Approximate values from a learned model for real and hypothetical materials (not simulated directly)

Within ML-r2SCAN+rVV10 with HSE06 band edges, Sc on Al's site in In2AlSb3 (space group I-4m2) (in the growth that favours it most) (remark: further charges may be stable) is found to have an E_f(q = -1, EF = E_VBM) of 2.55 eV.

F on S's site in Ag2Al2SeS3 (space group C2) (in the growth that favours it most) was studied in ML-r2SCAN with HSE06 band edges (remark: further charges may be stable), where its E_f(q = -1, EF = E_VBM) equals 4.34 eV.

A vanadium dopant on a Nb site in double perovskite Sr₂DyNbO₆ (in the growth environment that most promotes this defect) was studied in ML-r2SCAN with HSE06 band edges (remark: further charges may be stable), where its E_f(q = -1, EF = E_VBM) equals 3.95 eV.

A S-on-Sb antisite defect in antimony trisulfide (Sb₂S₃) (space group #2) (in the growth environment that most promotes this defect) was studied in ML-r2SCAN+rVV10 with HSE06 band edges (remark: further charges may be stable), where its E_f(q = -1, EF = E_VBM) equals 2.41 eV.